Machine-learning estimates, not calculations

ML-estimated HSE06 predicts that a N_i interstitial beside Na substituting for Hf in monoclinic HfO2 (space group P21/c) has a defect-pair binding energy for Na_Hf(-2) + N_i(+2) → Na_Hf–N_i(0) of 3.12 eV. ML-HSE06 gives the first-neighbour pair formed by interstitial Ni and an extra Cr atom between lattice sites in monoclinic ZrO2 a complex binding energy for total charge +3 of -0.15 eV. estimated HSE06 gives the Cl interstitial and substitutional Bi on the Si site side by side in silicon a binding energy, neutral complex from neutral partners of 0.58 eV.